| compound | method | remark | static dielectric constant |
|---|---|---|---|
| a-Si-Na-Ba-Al-O (cation ratio Si:Na:Ba:Al = 52:21:17:10) | ML-r²SCAN | a learned potential made the glass | 7.27 |
| amorphous Ge-doped Al$_2$O$_3$ (3 cation % Ge) | ML-r²SCAN | a learned potential made the glass | 8.6 |
| a-Ti-Zr-Al-Y-O (cation ratio Ti:Zr:Al:Y = 44:29:15:12) | ML-r²SCAN | a learned potential made the glass | 22.7 |
| a-Ta-Al-Hf-Zr-O (cation ratio Ta:Al:Hf:Zr = 33:29:20:18) | ML-r²SCAN | a learned potential made the glass | 16.5 |